Within ML-r2SCAN with HSE06 band edges, TiFe2 on Si(111), with segregated Ba (remark: this method failed a lab check) is found to have a barrier height ΦBn of 0.27 eV. Zr₅Pb₃/diamond(110) was studied in ML-r2SCAN with HSE06 band edges (remark: this method failed a lab check), where its barrier height ΦBn equals 4.26 eV. Pt₃In/N-terminated diamond(001) was studied in ML-r2SCAN with HSE06 band edges (remark: this method failed a lab check), where its barrier height ΦBn equals 3.32 eV. La₃Sn₇/GaSb(001) was studied in ML-r2SCAN with HSE06 band edges (remark: this method failed a lab check), where its barrier height ΦBn equals 0.11 eV. NiGe/ZnO(000-1) was studied in ML-r2SCAN with HSE06 band edges (remark: this method failed a lab check), where its barrier height ΦBn equals -0.03 eV. Within ML-r2SCAN with HSE06 band edges, NiGa/Ge(110) (remark: this method failed a lab check) is found to have a barrier height ΦBn of 0.55 eV. TiCu₂Al/BP(110) was studied in ML-r2SCAN with HSE06 band edges (remark: this method failed a lab check), where its barrier height ΦBn equals 1.29 eV. Ti₂Cu₃/4H-SiC(0001) was studied in ML-r2SCAN with HSE06 band edges (remark: this method failed a lab check), where its barrier height ΦBn equals 1.22 eV. La₅Si₃/BeTe(001) was studied in ML-r2SCAN with HSE06 band edges (remark: this method failed a lab check), where its barrier height ΦBn equals 1.12 eV. MgAu/Cd₂SeTe(110) was studied in ML-r2SCAN with HSE06 band edges (remark: this method failed a lab check), where its barrier height ΦBn equals -0.14 eV. Within ML-r2SCAN with HSE06 band edges, PdCu/CdS(0001) (remark: this method failed a lab check) is found to have a barrier height ΦBn of 0.40 eV. Os on AlN(10-10) was studied in ML-r2SCAN with HSE06 band edges (remark: this method failed a lab check), where its barrier height ΦBn equals 3.11 eV. Within ML-r2SCAN with HSE06 band edges, LaPd₃/GaP(001) (remark: this method failed a lab check) is found to have a barrier height ΦBn of 1.17 eV. CuZn/4H-SiC(000-1) was studied in ML-r2SCAN with HSE06 band edges (remark: this method failed a lab check), where its barrier height ΦBn equals 2.55 eV. Within ML-r2SCAN with HSE06 band edges, Hf₂Au/ZnO(0001) (remark: this method failed a lab check) is found to have a barrier height ΦBn of -0.44 eV. Within ML-r2SCAN with HSE06 band edges, SrSi on α-Ga2O3(0001) (remark: this method failed a lab check) is found to have a barrier height ΦBn of -0.06 eV. Within ML-r2SCAN with HSE06 band edges, Ni₃Sb/β-Ga₂O₃(100) (remark: this method failed a lab check) is found to have a barrier height ΦBn of 0.55 eV. Re2P on SiGe(001) was studied in ML-r2SCAN with HSE06 band edges (remark: this method failed a lab check), where its barrier height ΦBn equals 0.70 eV. Within ML-r2SCAN with HSE06 band edges, ScPt on Ge(111) (remark: this method failed a lab check) is found to have a barrier height ΦBn of 0.35 eV. Within ML-r2SCAN with HSE06 band edges, YPt₃/Ge(110) (remark: this method failed a lab check) is found to have a barrier height ΦBn of 0.63 eV. BePd/GaN(0001) was studied in ML-r2SCAN with HSE06 band edges (remark: this method failed a lab check), where its barrier height ΦBn equals 0.86 eV. ZrNi₂Ga/CdS(10-10) was studied in ML-r2SCAN with HSE06 band edges (remark: this method failed a lab check), where its barrier height ΦBn equals 0.05 eV. Within ML-r2SCAN with HSE06 band edges, ZrCr₂/InAlP₂(001) (remark: this method failed a lab check) is found to have a barrier height ΦBn of 0.93 eV. ScPd/4H-SiC(0001) was studied in ML-r2SCAN with HSE06 band edges (remark: this method failed a lab check), where its barrier height ΦBn equals 1.36 eV. Within ML-r2SCAN with HSE06 band edges, VP₄/CdSe(0001) (remark: this method failed a lab check) is found to have a barrier height ΦBn of 0.05 eV. Within ML-r2SCAN with HSE06 band edges, VP₄/InGaAs₂(110) (remark: this method failed a lab check) is found to have a barrier height ΦBn of -0.05 eV. Within ML-r2SCAN with HSE06 band edges, PtGe₂/SiGe(001) (remark: this method failed a lab check) is found to have a barrier height ΦBn of 0.87 eV. Zr₂Rh/Ge(110) was studied in ML-r2SCAN with HSE06 band edges (remark: this method failed a lab check), where its barrier height ΦBn equals 0.53 eV. Within ML-r2SCAN with HSE06 band edges, Y2C on GaAs(001) (remark: this method failed a lab check) is found to have a barrier height ΦBn of 0.19 eV. RhAs on O-terminated diamond(001) was studied in ML-r2SCAN with HSE06 band edges (remark: this method failed a lab check), where its barrier height ΦBn equals 2.91 eV. Within ML-r2SCAN with HSE06 band edges, RuB₂/4H-SiC(0001) (remark: this method failed a lab check) is found to have a barrier height ΦBn of 1.57 eV. Sc₃RuC₄/diamond(111) was studied in ML-r2SCAN with HSE06 band edges (remark: this method failed a lab check), where its barrier height ΦBn equals 4.28 eV.